Learned estimates of DFT results for possibly hypothetical materials:

Calculations on the junction between Si1−xGex (x = 0.09375) and MgS (substrate: Si0.625Ge0.375(001)) with ML-HSE06 + spin-orbit coupling (remark: this method failed a lab check) yield a conduction band offset of MgS with respect to Si0.90625Ge0.09375 of 0.71 eV.
With ML-r²SCAN, we obtain for a neutral arsenic monovacancy in Dy4As7 (P-4m2, #115) (arsenic chemical potential at its upper limit) a defect formation energy of 0.58 eV.
With ML-r²SCAN, we obtain for amorphous SiYScOxNy (Si:Y:Sc = 58:30:12, O:N = 88:12) (remark: a learned potential made the glass) a predicted electronic gap counting tail states of 3.87 eV.
Calculations on the junction between YInO3 and KTaxSb1−xO3 (x = 0.5) (substrate: Y0.5Bi0.5Ga0.75Lu0.25O3(001)) with an ML model of a dielectric-dependent hybrid + spin-orbit coupling (remark: this method failed a lab check) yield a valence band offset of YInO3 with respect to KTa0.5Sb0.5O3 of 0.71 eV.
With ML-HSE06 + spin-orbit coupling, we obtain for the junction between ZnS1−xTex (x = 0.5625) and Hg0.375Zn0.625S0.25Se0.75 (substrate: In0.5625Al0.4375As(001)) (remark: this method failed a lab check) a conduction band offset of Hg0.375Zn0.625S0.25Se0.75 with respect to ZnS0.4375Te0.5625 of -1.14 eV.
With ML-r²SCAN, we obtain for crystalline TaTiC2 on HfO2, with 4.5 interfacial O atoms per nm² (remark: a learned potential made the glass; this method failed a lab check) an effective gate work function φm,eff of 3.71 eV.
Calculations on PdRb2O3 (P6_3cm, #185) with ML-r²SCAN yield an isotropic average of the lattice thermal conductivity tensor at 300 K without isotopic disorder (phonon Boltzmann equation, r2SCAN meta-GGA) of 3.14 W/mK.
With ML-r²SCAN+rVV10, we obtain for PdAgCsCl6 (P312, #149) a heat of formation of -1.03 eV atom⁻¹.
With ML-r²SCAN+rVV10, we obtain for Cs8K9U3Al4Sn6S28 (C2/m) (at 300 K) a lattice thermal conductivity without isotope scattering of 0.54 W/mK.
With ML-r²SCAN+rVV10 with HSE06 band edges, we obtain for F-43m BN(111)B on Fd-3m Si(111) a valence band offset of BN with respect to Si of -2.15 eV.
Calculations on CdGeAsSb (Cc, #9) with ML-r²SCAN yield a G of 26.2 GPa.
Calculations on the junction between InxGa1−xP (x = 0.5) and Zn0.6875Mg0.3125S0.875Se0.125 (substrate: GaAs(001)) with ML-HSE06 + spin-orbit coupling (remark: this method failed a lab check) yield a conduction band offset of Zn0.6875Mg0.3125S0.875Se0.125 with respect to In0.5Ga0.5P of 0.15 eV.
Calculations on PdWC2 (P6_3mc, #186) with ML-r²SCAN yield a G of 149 GPa.
Calculations on ScAgCa2Se4 (P2/m, #10) with ML-r²SCAN yield a K0 of 59 GPa.
Calculations on oxygen vacancy diffusion in IrSc6O12 (R-3, #148) (ion charge: -2, path: the easiest) with ML-r²SCAN on a learned potential's paths yield an E_mig of 1.04 eV.
With ML-r²SCAN, we obtain for Au3In on CdSe(000-1) a specific interface energy γi of 0.30 J/m2.
With ML-r²SCAN+rVV10 with HSE06 band edges, we obtain for ML GaSe in contact with VTe2 (remark: this method failed a lab check) an Ec − EF at the interface of 1.42 eV.
Calculations on GaNb6Ta (Pm-3, #200) with ML-r²SCAN yield a bulk resistivity at room temperature of 58 uOhm cm.
With ML-r²SCAN, we obtain for amorphous Zn0.44Hf0.25Sn0.22W0.09O1.65 (remark: a learned potential made the glass) a static dielectric constant of 16.0.
With ML-r²SCAN, we obtain for SnGa2MgP4 (I-42m, #121) an electron effective mass of 0.269 m0.
With ML-HSE, we obtain for P2SSe2 (R-3m) an electronic dielectric constant of 24.4.
Calculations on a film of monoclinic TaAs2(20-1) on tetragonal PdSe(110) with ML-r²SCAN+rVV10 with HSE06 band edges (remark: this method failed a lab check) yield an Ec − EF at the interface of 0.09 eV.
With ML-r²SCAN+rVV10, we obtain for the (010) surface of BaSrTiSe4 (P21/m) (from the bulk band edges) an IP of 5.99 eV.
With ML-r²SCAN+rVV10, we obtain for UTe2Br2 (C2/m, #12) an electron effective mass of 2.47 m0.
With ML-r²SCAN+rVV10, we obtain for Au2Pb4Sn2RbCs (P4/m, #83) a K0 of 27.8 GPa.
With ML-r²SCAN+rVV10 with HSE06 band edges, we obtain for monolayer PdS2 on Cr(110) (remark: this method failed a lab check) an Ec − EF at the interface of 1.13 eV.
Calculations on β-Al1.5In0.25Ga0.25O3/β-Al0.5In0.25Ga1.25O3 on β-Al0.5Ga1.5O3(010) with an ML model of a dielectric-dependent hybrid + spin-orbit coupling (remark: this method failed a lab check) yield a valence band offset of β-Al1.5In0.25Ga0.25O3 with respect to β-Al0.5In0.25Ga1.25O3 of -0.30 eV.
With ML-r²SCAN+rVV10, we obtain for Mn(100) [Im-3m] with a tetragonal CrO2(100) overlayer (remark: this method failed a lab check) a work of separation per unit area of 3.74 J/m2.
Calculations on Ca4O6C(11-20) surface (P-3, #147) with ML-r²SCAN yield a surface energy of 0.87 J/m2.
Calculations on RuAl(110) on Ti-ended Ti5Si3(10−11) (Mn5Si3 structure) with ML-r²SCAN+rVV10 (remark: this method failed a lab check) yield an interface separation energy of 4.04 J/m2.
Calculations on Mo3Sn12Cu2Cr (Pc, #7) with ML-r²SCAN yield a G of 42.6 GPa.
With ML-r²SCAN+rVV10 with HSE06 band edges, we obtain for a film of trigonal NiTe2(0001) on hexagonal BaAgSb(10-10), fit 2 (remark: this method failed a lab check) an Ec − EF at the interface of 0.61 eV.